Approximate values: calculated results with some random noise added.

Method: approximate DFT (r2SCAN); property: binding energy ((Sc_Hf–Ti_Hf) (q = 0) formed from Sc_Hf (q = 0) + Ti_Hf (q = 0), positive = bound); structure: scandium substituting for hafnium adjacent to titanium substituting for hafnium in polar orthorhombic hafnium dioxide (Pca2_1, No. 29); value: about -0.1 eV.
Using approximate r²SCAN+rVV10 with HSE06 band edges, we find that the Ev(GaSe) - Ev(Mo0.25W0.75Te2) for 1L-Mo0.25W0.75Te2/1L-GaSe (remark: this method failed a lab check: barrier for holes) is -1.3 eV.
Note that the approximate r²SCAN with HSE06 band edges φBn for TaPt2 on AlGaN2(000-1) (remark: this method failed its lab check) is 2.06 eV.
If you need the (+/0) thermodynamic transition level above the valence band edge for carbon substituting for silicon adjacent to tin substituting for silicon in low quartz (silicon dioxide), approximate hybrid DFT (HSE06) gives about 1.1 eV.
